| Crystal | Functional | Remark | Schottky barrier Φn [eV] |
|---|---|---|---|
| Fe(100)/BaS(100) Schottky contact | ML-r2SCAN+rVV10 with HSE06 band edges | this method failed a lab check | 0.30 |
| Co₂Al₉(101)/rhombohedral Al₂O₃(0001) Schottky contact | ML-r2SCAN+rVV10 with HSE06 band edges | this method failed a lab check | 3.77 |
| IrO₂(100)/PbSe(110) Schottky contact | ML-r2SCAN+rVV10 with HSE06 band edges | this method failed a lab check | 0.05 |
| NbB₂(10-11)/monoclinic Ga₂O₃(100) Schottky contact | ML-r2SCAN+rVV10 with HSE06 band edges | this method failed a lab check | 0.27 |
| W₂B(001)/Na₃AgO₂(001) Schottky contact | ML-r2SCAN+rVV10 with HSE06 band edges | this method failed a lab check | 0.97 |
| PtCoO₂(01-12)/KBiS₂(10-14) Schottky contact | ML-r2SCAN+rVV10 with HSE06 band edges | this method failed a lab check | 0.19 |
| Fm-3m Rh2P(110) on Pnnm CaBr2(100) | ML-r2SCAN+rVV10 with HSE06 band edges | this method failed a lab check | 2.87 |
| CuAl(11-2)/Cu₃TaS₄(100) Schottky contact | ML-r2SCAN+rVV10 with HSE06 band edges | this method failed a lab check | 0.86 |